Compound, Symmetry, System, Functional, Remark, Result
"ZrIr₂ on Si (111), with Ir segregation", -, -, ML-r²SCAN, -, interfacial energy γ -0.29 J m⁻²
"non-crystalline titanium aluminum silicon lanthanum oxide (Al/(Ti+Al+Si+La) = 0.36, Si/(Ti+Al+Si+La) = 0.12, La/(Ti+Al+Si+La) = 0.09)", -, -, an ML model of a learned potential, -, mass per unit volume 3.86 g/cm^3
La2NiCu3Sb4, Fm-3m, (100) surface, ML-r²SCAN, -, electron work function 3.98 eV
Si dissolved in Pd at 600 K, -, -, ML-r²SCAN, -, grain boundary segregation free energy -0.94 eV
cesium tetrafluoroaluminate, P4/mmm, -, ML-r²SCAN, -, K_0 54 GPa
tetragonal Ba₂ZnN₂ (001)/tetragonal Zr₃GeO₈ (001) interface, -, -, ML-r2SCAN+rVV10, this method failed a lab check, work of separation 0.94 J m⁻²
Bi₂LaS₄I, Cmcm, -, ML-r2SCAN+rVV10, -, K_0 48.0 GPa
La₅CSe₄, C2/m, -, ML-r²SCAN, -, K_0 72 GPa
Zn5TeSe4, I-4m2, -, ML-r2SCAN+rVV10, -, shear modulus G 28.5 GPa
"non-crystalline SiLaGaON (25.4 at.% Si, 6 at.% La, 6 at.% Ga, 50.1 at.% O and 12.5 at.% N)", -, -, ML-HSE, a learned potential made the glass, estimated band gap E_g including band-tail states 4.58 eV
pyrite-type PdSb₂ (100)/rhombohedral NaHoS₂ (101̄1) interface, -, -, ML-r2SCAN+rVV10 with HSE06 band edges, this method failed a lab check; 4f levels left out, Schottky barrier to the conduction band 1.33 eV
Na₂Ag₂US₄, C2/m, -, ML-HSE, -, estimated energy gap 2.12 eV
"non-crystalline Se-Sb-Mg (34 at.% Sb and 8 at.% Mg, balance Se)", -, -, ML-r²SCAN, a learned potential made the glass, low-frequency dielectric constant 25.6
C₁₈H₄₂N₄O₄, P1̄, -, ML-HSE, -, estimated energy gap 6.66 eV
Y₈Si₁₂P₄Ir₃Pd₄Rh₉, P3m1, -, ML-r²SCAN, -, ΔE_f -1.12 eV atom⁻¹
Sr₅PoSe₄, I4/m, "selenium vacancy defect (Vac_Se), at the chemical potential limit most favorable to the defect", ML-r2SCAN+rVV10 with HSE06 band edges, further charges may be stable, formation energy ΔE_f with the Fermi level at the center of the bandgap -0.24 eV
ordered Hf₀.₅Ti₀.₅O₂, P2₁/c, -, ML-r2SCANh, -, estimated energy gap 3.81 eV
"non-crystalline Te-Na-Sb (30 at.% Na and 9 at.% Sb, balance Te)", -, -, ML-r²SCAN, a learned potential made the glass, low-frequency dielectric constant 26.2
YNi on AlN(0001), -, -, ML-r2SCAN with HSE06 band edges, this method failed a lab check, Schottky barrier to the conduction band 2.63 eV
cubic BaF₂ (110) on top of cubic GaAs (110), -, -, ML-r2SCAN+rVV10 with HSE06 band edges, -, valence band offset of the film with respect to the substrate -5.44 eV
Ba3UZr2O9, C2, -, ML-r2SCAN+U, -, ΔE_f -3.59 eV atom⁻¹
C₆H₁₈MgN₄O₁₂S₂, P1̄, -, ML-r2SCAN0, -, ε(0) 4.41
"non-crystalline yttrium strontium silicon tantalum oxide (Sr/(Y+Sr+Si+Ta) = 0.27, Si/(Y+Sr+Si+Ta) = 0.24, Ta/(Y+Sr+Si+Ta) = 0.18)", -, -, an ML model of a learned potential, -, mass per unit volume 4.99 g/cm^3
hafnium nitride, Fm3̄m, -, "ML-r2SCAN, quasi-harmonic to first order", -, r²SCAN orientation-averaged coefficient of linear thermal expansion at 300 K 6.6 10⁻⁶/K